Estimated by a model fitted to DFT

baddeleyite-type HfO2, complex of interstitial potassium and hafnium-site beryllium | estimated HSE06 | binding energy (positive if they attract) (between neutral defects): 5.63 eV
zinc-blende Si0.5Ge0.5 (space group #216), complex of interstitial copper and silicon-site tin, alloy in an ordered configuration | ML-predicted HSE06 | binding energy (positive if they attract) (Fermi level at the valence band's top): 0.12 eV
β-Si3N4, complex of nitrogen-site sulfur and silicon-site boron | ML-predicted HSE06 | binding energy (positive if they attract) (B_Si(0) + S_N(+1) → B_Si–S_N(+1)): 1.17 eV
diamond (C), complex of a carbon self-interstitial and a substitutional fluorine atom | ML-HSE06 | binding energy (positive if they attract) (Fermi level at mid-gap): 6.58 eV
ZnO, complex of zinc-site rhenium and zinc-site sodium | surrogate HSE06 | binding energy (positive if they attract) (Na_Zn(-1) + Re_Zn(+2) → Na_Zn–Re_Zn(+1)): 1.03 eV
HfZrO4 (space group Pc), Be on Zr's site next to Si on Hf's site, an ordered alloy | estimated HSE06 | binding energy (positive if they attract) (Be_Zr(0) + Si_Hf(+1) → Be_Zr–Si_Hf(+1)): 1.22 eV
AlN, complex of a vacancy on the aluminum sublattice and aluminum-site iron | surrogate HSE06 | binding energy (positive if they attract) (Fe_Al(0) + v_Al(0) → Fe_Al–v_Al(0)): 0.27 eV
Ge, complex of interstitial oxygen and a substitutional gallium atom | surrogate HSE06 | binding energy (positive if they attract) (between neutral defects): 0.12 eV
tetragonal TiSrO3, complex of a vacancy on the oxygen sublattice and oxygen-site phosphorus | surrogate HSE06 | binding energy (positive if they attract) (P_O(-1) + v_O(+2) → P_O–v_O(+1)): 0.27 eV
hafnon (HfSiO4), complex of interstitial beryllium and hafnium-site barium | ML-estimated HSE06 | binding energy (positive if they attract) (Fermi level at the conduction band's bottom): -0.53 eV
GaAs, complex of gallium-site yttrium and arsenic-site selenium | ML-predicted HSE06 | binding energy (positive if they attract) (Fermi level at the valence band's top): 0.21 eV
3C-SiC, complex of silicon-site yttrium and silicon-site beryllium | ML-predicted HSE06 | binding energy (positive if they attract) (between neutral defects): 1.3 eV
Si, complex of a substitutional platinum atom and a substitutional palladium atom | ML-predicted HSE06 | binding energy (positive if they attract) (Pd_Si(0) + Pt_Si(0) → Pd_Si–Pt_Si(0)): 1.22 eV
α-quartz GeO2 (space group P3121), interstitial Cl next to interstitial H | surrogate HSE06 | binding energy (positive if they attract) (Cl_i(-1) + H_i(+1) → Cl_i–H_i(0)): 1.96 eV
GaN, complex of interstitial oxygen and gallium-site niobium | ML-estimated HSE06 | binding energy (positive if they attract) (Nb_Ga(+2) + O_i(0) → Nb_Ga–O_i(+2)): 0.64 eV
rutile (TiO2), complex of a vacancy on the oxygen sublattice and titanium-site beryllium | ML-predicted HSE06 | binding energy (positive if they attract) (Be_Ti(-2) + v_O(+2) → Be_Ti–v_O(0)): 0.62 eV
c-BAs, complex of interstitial manganese and interstitial chromium | surrogate HSE06 | binding energy (positive if they attract) (Fermi level at mid-gap): 0.67 eV
MgO, complex of interstitial hydrogen and interstitial iron | estimated HSE06 | binding energy (positive if they attract) (Fe_i(+1) + H_i(-1) → Fe_i–H_i(0)): 1.27 eV
sinoite (Si2N2O), complex of oxygen-site gallium and silicon-site cadmium | estimated HSE06 | binding energy (positive if they attract) (Cd_Si(-2) + Ga_O(-1) → Cd_Si–Ga_O(-3)): -1.19 eV
monoclinic Ga2O3, complex of oxygen-site phosphorus and gallium-site lithium | estimated HSE06 | binding energy (positive if they attract) (Fermi level at mid-gap): 4.09 eV
2H-MoS2 (space group P63/mmc), Ni on Mo's site next to Ti on Mo's site | ML-HSE06 | binding energy (positive if they attract) (Fermi level at mid-gap): -0.05 eV
AlAs, complex of interstitial sodium and aluminum-site tin | ML-estimated HSE06 | binding energy (positive if they attract) (Sn_Al(+1) + Na_i(+1) → Sn_Al–Na_i(+2)): -0.33 eV
alpha-quartz SiO2 (space group P3221), C on O's site next to interstitial Li | ML-estimated HSE06 | binding energy (positive if they attract) (C_O(+2) + Li_i(+1) → C_O–Li_i(+3)): -1.64 eV
alpha-SnO (space group P4/nmm), vacancy of O next to interstitial Co | surrogate HSE06 | binding energy (positive if they attract) (v_O(0) + Co_i(+2) → v_O–Co_i(+2)): 0.84 eV